ML estimates

[ML-r2SCAN meta-GGA] Sc4 Th3 Tl3 Zn1 in R-3m, no. 166: formation energy from the elements = -0.27 eV/atom
[ML-r2SCAN meta-GGA] Au3 Ir1 Rb4 in Im-3m, no. 229: formation energy from the elements = -0.03 eV/atom
[ML-r2SCAN meta-GGA] C6H6N2O4S in P2_1, no. 4: formation energy from the elements = -0.33 eV/atom
[ML-r2SCAN+U] Ni2 O5 Zn2 in Cm, no. 8: formation energy from the elements = -1.24 eV/atom
[ML-r2SCAN meta-GGA] Hf1 Np1 O4 Sc2 in P2/m, no. 10: formation energy from the elements = -2.99 eV/atom
[ML-r2SCAN meta-GGA] Mo1 Nb4 Te8 in P6_3/mmc, no. 194: formation energy from the elements = -0.48 eV/atom
[ML-r2SCAN meta-GGA] In1 Ni16 Sb4 Ti1 in R3m, no. 160: formation energy from the elements = -0.16 eV/atom
[ML-r2SCAN meta-GGA] Ge1 La1 Nb1 in P-62m, no. 189: formation energy from the elements = -0.51 eV/atom
[ML-r2SCAN meta-GGA] Au3 Ga2 Yb2 in R-3m, no. 166: formation energy from the elements = -0.73 eV/atom
[ML-r2SCAN+rVV10] Ni3SnTe4 in P63/mmc: formation energy from the elements = -0.19 eV/atom
[ML-r2SCAN+rVV10] Ge3 Se7 in P1, no. 1: formation energy from the elements = -0.25 eV/atom
[ML-r2SCAN+rVV10] AgGe4SbTe3Se in P-1: formation energy from the elements = -0.04 eV/atom
[ML-DFT (PBEsol)] Al36 Mg1 Ti2 in P222_1, no. 17: formation energy from the elements = -0.08 eV/atom
[ML-HSE06 hybrid DFT] Cu1 O9 S3 in Cc, no. 9: formation energy from the elements = -1.05 eV/atom
[ML-r2SCAN+rVV10] Ag4 Cd1 Ge1 P6 S16 in Cmce, no. 64: formation energy from the elements = -0.30 eV/atom
[ML-r2SCAN meta-GGA] pyrochlore terbium titanate: formation energy from the elements = -3.66 eV/atom